{"formula": "C13H14INO3S", "sg": "P-1", "xc": "ML-r2SCAN+rVV10", "mh [m_0]": 9}
{"formula": "SrCu3S3", "sg": "R-3", "xc": "ML-r²SCAN", "resistivity ρ at 300 K [micro-ohm cm]": 69}
{"formula": "RuO2(110) contact to single-layer SnSe", "xc": "ML-r2SCAN+rVV10", "work per unit area to rigidly separate the interface [J m-2]": 1.8}
{"formula": "Se5Ti4", "sg": "I4/m", "xc": "ML-r2SCAN+rVV10", "formation energy from the elements [eV atom⁻¹]": -1.4}
{"formula": "Ce2Cl5O2", "sg": "Cmmm", "xc": "ML-r2SCAN+rVV10", "predicted band gap Eg [eV]": 0.0}
{"formula": "B2CaCo3Ga4Sc4", "sg": "P42/mnm", "xc": "ML-r²SCAN", "shear elastic modulus [GPa]": 65}
{"formula": "Si0.58Zn0.42Ox glass", "xc": "ML-r2SCAN with HSE06's shift", "remark": "a learned potential made the glass; this method failed a lab check", "predicted band gap energy by the Tauc method [eV]": 4.3}
{"formula": "Be2HfNi2Ru4Si3", "sg": "R3", "xc": "ML-r²SCAN", "intraband plasma energy at the r2SCAN level [eV]": 1.7}
{"formula": "FeMnO12V4", "sg": "C2", "xc": "ML-r2SCAN+U and HSE06", "static dielectric constant": 9}
{"formula": "Ca2CdMgO7", "sg": "P-4n2", "xc": "ML-r2SCAN+U", "conduction-band effective mass [m_0]": 0.9}
{"formula": "RbOH·H2O", "sg": "Pbca", "xc": "ML-r2SCAN+rVV10", "predicted band gap Eg [eV]": 5.0}
{"formula": "Rb3Ge(OH)S3·H2O", "sg": "P-1", "xc": "ML-r²SCAN", "high-frequency dielectric constant": 3.1}
{"formula": "silicon scandium magnesium oxynitride glass (Si0.8Sc0.15Mg0.05O1.483N0.262)", "xc": "ML-r²SCAN", "remark": "a learned potential made the glass", "ΔE_form [eV atom⁻¹]": -2.7}
{"formula": "AlO4PmZn", "sg": "Pnma", "xc": "ML-r²SCAN", "formation energy from the elements [eV atom⁻¹]": -2.9}
{"formula": "AlBi15O40Zr8", "sg": "P1", "xc": "ML-r²SCAN", "remark": "without LO-TO splitting", "ω_max(Γ) [cm-1]": 774}
{"formula": "yttrium trinitrate (100) surface", "sg": "P21/c", "xc": "ML-r2SCAN+rVV10", "VBM depth below vacuum [eV]": 8.4}
{"formula": "AgAl2Ge2NiOsTe6", "sg": "P-1", "xc": "ML-r2SCAN+rVV10", "shear elastic modulus [GPa]": 28}
{"formula": "NbN(100) contact to single-layer ZrSe2", "xc": "ML-r2SCAN+rVV10", "work per unit area to rigidly separate the interface [J m-2]": 1.4}
{"formula": "CaO6WZr", "sg": "P-31c", "xc": "ML-r²SCAN", "mh [m_0]": 4}
{"formula": "strontium monoxide (100) surface", "sg": "F-43m", "case": "from the bulk band edges", "xc": "ML-r²SCAN", "VBM depth below vacuum [eV]": 3.5}
{"formula": "HgMn4PbTi10", "sg": "Im-3m", "xc": "ML-r²SCAN", "formation energy from the elements [eV atom⁻¹]": -0.1}
{"formula": "Al2Ge2Tb", "sg": "P-3m1", "xc": "ML-r²SCAN", "remark": "4f levels left out", "predicted band gap Eg [eV]": 0.0}
{"formula": "SrTl", "sg": "Immm", "xc": "ML-r²SCAN", "shear elastic modulus [GPa]": 16}
{"formula": "amorphous SiO2/HfO2 with a mixed-oxide dipole layer (75% Al, 25% Pr)", "xc": "ML-r²SCAN", "remark": "a learned potential made the glass; this method failed a lab check; the HfO2 is largely crystalline", "ΔVth [V]": -0.14}